Values estimated by a neural network for possibly hypothetical materials.

formula  space group  system  method  result
Ca4TePd3Pt7  #123  -  ML-r2SCAN  estimated electronic band gap 0.00 eV
Co3Re8PtW4  Fm-3m  -  ML-r2SCAN  modulus of rigidity (G) 146 GPa
Sr2LaGd3TaO10  #12  -  ML-HSE06  high-frequency dielectric constant ε_∞ 4.47
Ir  #225  dilute limit of Sr doping  ML-r2SCAN  solution energy relative to the elemental solute 3.53 eV